Crystal	Space group	Method	Bulk modulus [GPa]
Np8Be7InSi8	P2/m, no. 10	ML-DFT (r2SCAN)	85